The Ni_V defect in CaV₂O₆ (calcium metavanadate) [C2/m] was studied in ML-HSE06 (remark: further charges may be stable), where its transition level above valence band (+1/0) equals 1.35 eV.
The Ga_Ag defect in ordered AgGaTe₁.₅Se₀.₅ [C2] was studied in ML-r2SCAN+rVV10 with HSE06 band edges (remark: further charges may be stable), where its transition level above valence band (+1/0) equals 0.80 eV.
The W_Ta defect in Sr₄RhTaO₈ [Cmmm] was studied in ML-HSE06 (remark: further charges may be stable), where its transition level above valence band (+1/0) equals 2.28 eV.
Within ML-HSE06, Co on Mo's site in MoO3 [Pnma] (remark: further charges may be stable) is found to have a transition level above valence band (+1/0) of 0.88 eV.
Within ML-DD-RSH-CAM, Se vacancy in Sc2Se3 [C2/m] (remark: further charges may be stable) is found to have a transition level above valence band (+1/0) of 1.63 eV.
Within ML-HSE06, the Al_Mg defect in Mg₆Sn₃TeSe₉O₂ [I4̄2m] (remark: further charges may be stable) is found to have a transition level above valence band (+1/0) of 1.65 eV.
Interstitial Li in LiBrF6 [C2/m] was studied in ML-HSE06 (remark: further charges may be stable), where its transition level above valence band (+1/0) equals 3.19 eV.
The Li_Ca defect in Ca₃AlN₃ [P2₁/c] was studied in ML-DD-RSH-CAM (remark: further charges may be stable), where its transition level above valence band (+1/0) equals 0.44 eV.
The N_O defect in majindeite (Mg₂Mo₃O₈) was studied in ML-HSE06 (remark: further charges may be stable), where its transition level above valence band (+1/0) equals 0.74 eV.
Within ML-r2SCAN with HSE06 band edges, the Br_Te defect in ordered Mg₀.₂₅Zn₀.₇₅Te [I4̄2m] (remark: further charges may be stable) is found to have a transition level above valence band (+1/0) of 2.35 eV.
Within ML-HSE06, the Cr_Ga defect in ZnInGaO₄ (IGZO) [Cmcm] (remark: further charges may be stable) is found to have a transition level above valence band (+1/0) of 1.93 eV.
The Li_Ca defect in CaAgYS₃ [P2₁/m] was studied in ML-HSE06 (remark: further charges may be stable), where its transition level above valence band (+1/0) equals 0.05 eV.
The Bi_Si defect in Ge₂SiS₆ [I4̄2d] was studied in ML-r2SCAN+rVV10 with HSE06 band edges (remark: further charges may be stable), where its transition level above valence band (+1/0) equals 1.16 eV.
The Pm_Hg defect in Ag₂HgGeS₄ [Pc] was studied in ML-HSE06 (remark: further charges may be stable; 4f levels left out), where its transition level above valence band (+1/0) equals 1.55 eV.
Within ML-DD-RSH-CAM, the Kᵢ defect in KSnS₄ [P2₁/c] (remark: further charges may be stable) is found to have a transition level above valence band (+1/0) of 2.47 eV.
Pd on Te's site in SrPdTeO6 [P312] was studied in ML-r2SCAN with HSE06 band edges (remark: further charges may be stable), where its transition level above valence band (+1/0) equals 0.80 eV.
Within ML-r2SCAN with HSE06 band edges, N on O's site in Ca2Al2Ge2O9 [Pbcn] (remark: further charges may be stable) is found to have a transition level above valence band (+1/0) of 1.43 eV.
Within ML-DD-RSH-CAM, P on Ga's site in AlGaSb2 [I-42d] (remark: further charges may be stable) is found to have a transition level above valence band (+1/0) of 0.74 eV.
The N_O defect in LuVO₄ (lutetium vanadate) [I4₁/amd] was studied in ML-r2SCAN with HSE06 band edges (remark: further charges may be stable), where its transition level above valence band (+1/0) equals 1.48 eV.
Within ML-r2SCAN with HSE06 band edges, the P_Ga defect in ordered Ga₀.₇₅Al₀.₂₅P [I4̄2m] (remark: further charges may be stable) is found to have a transition level above valence band (+1/0) of 1.34 eV.
Within ML-r2SCAN+rVV10 with HSE06 band edges, the Sn_Sb defect in SbPO₄ (antimony(III) phosphate) [P2₁/m] (remark: further charges may be stable) is found to have a transition level above valence band (+1/0) of 1.67 eV.
The Ni_Mg defect in rocksalt magnesia was studied in ML-HSE06 (remark: further charges may be stable), where its transition level above valence band (+1/0) equals 1.13 eV.
Within ML-r2SCAN with HSE06 band edges, I on Te's site in B2TeO5 [P42/nmc] (remark: further charges may be stable) is found to have a transition level above valence band (+1/0) of 2.40 eV.
Within ML-HSE06, the Ca_K defect in K₂ScNpTe₄ [P2/m] (remark: further charges may be stable) is found to have a transition level above valence band (+1/0) of 1.31 eV.